Estimates for ideal, clean interfaces

| Crystal | Method | Remark | Work of interfacial separation [J/m^2] |
|---|---|---|---|
| I4/mcm Mo5Ge3(100) on Fm-3m SrO(100) | ML-predicted r2SCAN+rVV10 | this method failed a lab check: work of separation | 1.69 |
| I4/mmm In(101) on I41/amd BaCu2O2(100) | ML-predicted r2SCAN+rVV10 | this method failed a lab check: work of separation | 0.97 |
| I4/mmm WSi2(001) on P213 ZrOS(110) | ML-predicted r2SCAN+rVV10 | this method failed a lab check: work of separation | 1.29 |
| film of P6₃/mmc Tb(0001) on Fm-3m BaF₂(111) | ML-predicted r2SCAN+rVV10 | this method failed a lab check: work of separation | 0.51 |
| P63/mcm Ti5Si3(0001) on P-3m1 PtSe2(0001) | ML-predicted r2SCAN+rVV10 | - | 2.19 |
| film of P6₃mc GaN(0001)B on P6₃/mmc MoTe₂(0001) | ML-predicted r2SCAN+rVV10 | - | 0.52 |
| film of Fm-3m ThP(100) on P6₃/mmc MnBi(10-10) | ML-predicted r2SCAN+rVV10 | - | 0.98 |
| film of P6₃/m Nb₃S₄(10-10) on Pm-3m ErMg(110) | ML-predicted r2SCAN+rVV10 | - | 2.26 |
| film of P6₃/mmc PtSn(10-10) on I4₁/a BaMoO₄(001) | ML-predicted r2SCAN+rVV10 | this method failed a lab check: work of separation | 0.48 |
| film of Fm-3m HgPo(100) on R-3c Ni₃C(10-14) | ML-predicted r2SCAN+rVV10 | - | 2.59 |
| film of I4/mcm Hf₂Si(001) on Fm-3m HfN(100) | ML-predicted r2SCAN+rVV10 | - | 3.37 |
| film of I-4 Zr₃Te(101) on P6/mmm ZrB₂(0001) | ML-predicted r2SCAN+rVV10 | - | 4.86 |
| film of Pm-3m LuMg(100) on Pmmn RuB₂(001) | ML-predicted r2SCAN+rVV10 | - | 3.86 |
| film of Fm-3m Ir₂P(100) on P-43m Cu₃VS₄(100) | ML-predicted r2SCAN+rVV10 | this method failed a lab check: work of separation | 1.7 |
| P6/mmm YCu5(10-10) on P63/mmc Hf(10-11) | ML-predicted r2SCAN+rVV10 | - | 3.4 |
| film of Fm-3m TaN(100) on P4/mmm CoPt(101) | ML-predicted r2SCAN+rVV10 | - | 3.28 |
| film of Im-3m Li(100) on Fm-3m Ac(100) | ML-predicted r2SCAN+rVV10 | - | 1.02 |
| P-3m1 Mg3Sb2(0001) on P-3m1 MgAl2C2(0001) | ML-predicted r2SCAN+rVV10 | - | 1.06 |
| film of Fm-3m HfN(100) on R-3m LaCuO₂(01-12) | ML-predicted r2SCAN+rVV10 | this method failed a lab check: work of separation | 1.49 |
| R-3 ScCl3(0001) on R-3m AgScO2(0001) | ML-predicted r2SCAN+rVV10 | - | 0.48 |
| film of Fd-3m ZrMo₂(111) on P6₃/mmc Lu(0001) | ML-predicted r2SCAN+rVV10 | - | 4 |
| film of Pm-3m NbRh₃(100) on I4/mmm SrGa₄(112) | ML-predicted r2SCAN+rVV10 | - | 3.63 |
| film of Pm-3m TiIr₃(111) on I4/mcm CuAl₂(110) | ML-predicted r2SCAN+rVV10 | - | 4.93 |
| film of Pmmn Cu₃Sn(001) on P6₃/mmc PtSb(10-10) | ML-predicted r2SCAN+rVV10 | - | 1.85 |
| film of Pm-3m Sc₃InN(110) on Pnma GeSe(100) | ML-predicted r2SCAN+rVV10 | this method failed a lab check: work of separation | 1.71 |
| film of Im-3m Nb(100) on Pa-3 SrN₂O₆(100) | ML-predicted r2SCAN+rVV10 | this method failed a lab check: work of separation | 4.72 |
| film of R-3m Sb₂Te₂Se(0001) on Pnma GeS(001) | ML-predicted r2SCAN+rVV10 | - | 0.23 |
| film of Cmcm Nb₂B₃(010) on P-42₁c Pd₄S(001) | ML-predicted r2SCAN+rVV10 | - | 4.74 |
| P63/mcm Zr5Ge3(10-10) on I-42d CuBSe2(101) | ML-predicted r2SCAN+rVV10 | this method failed a lab check: work of separation | 2.45 |
| film of I4/mcm Hf₂Si(101) on P6₃/mmc Ti₃SiC₂(0001) | ML-predicted r2SCAN+rVV10 | - | 3.71 |
| film of Fm-3m NdSb(100) on Pm-3n V₃Si(110) | ML-predicted r2SCAN+rVV10 | - | 2.56 |
| film of R-3m KErS₂(10-11) on P-3m1 Er₂O₂Se(01-11) | ML-predicted r2SCAN+rVV10 | - | 0.62 |